A fitted model's guesses (not calculations)

ML-r2SCAN+rVV10 run on 2L-CdC2S2O6F6 (remark: this method failed a lab check) finished: ideal work of separation = 0.135 J/m2
ML-r2SCAN+rVV10 with HSE06 band edges run on single-layer SnS supported on RuO2(110) (remark: this method failed a lab check) finished: Schottky barrier Φn = 1.25 eV
ML-r2SCAN on a learned potential's paths run on TaZrAlSr3O9 in P3m1, no. 156, interstitial O diffusion, ion charge: -2, path: the easiest finished: migration energy barrier = 0.79 eV
ML-r2SCAN run on PbHg2SiAs4 in I-4, no. 82 finished: incompressibility = 55 GPa
ML-r2SCAN run on YLF (YLF) (remark: without LO-TO splitting) finished: maximum zone-center phonon frequency (no LO-TO splitting) = 506 cm-1
ML-r2SCAN with HSE06 band edges run on Au3GdO6 in I4_1/a, no. 88, Gd vacancy (remark: further charges may be stable) finished: ε(0/1+) − Ev = 0.59 eV
ML-HSE06 run on CrSrF4 in I4/mcm, no. 140 finished: electronic dielectric constant = 2.24
ML-r2SCAN run on CoPt6Fe in P4/mmm, no. 123, (001) slab finished: E_surf = 2.09 J/m2
ML-r2SCAN run on WB12C2 in P-421m, (201) surface finished: workfunction = 4.98 eV
ML-r2SCAN run on CuSiF6 (copper(II) hexafluorosilicate) in P-1, no. 2 finished: mh = 20.6 m_0
ML-r2SCAN run on CoThC2 in Amm2, no. 38, (001) slab finished: workfunction = 2.38 eV
ML-RPBE run on Sr2InGe3 in Pnma, (112) surface finished: adsorption energy of atomic oxygen at the GGA-RPBE level = -0.80 eV
ML-r2SCAN+rVV10 run on a-SiSe (atomic ratio Si:Se = 14:86) (remark: a learned potential made the glass) finished: Young's modulus (Y) = 11.4 GPa
ML-r2SCAN+rVV10 run on MoCrO6 in P2_1, no. 4 finished: E_f = -1.86 eV/atom
ML-HSE06 run on Al6KCsO4N4 in C222, no. 21 finished: estimated energy gap = 4.61 eV
ML-r2SCAN run on GdCu2Ge2 in I4/mmm finished: estimated energy gap = 0.00 eV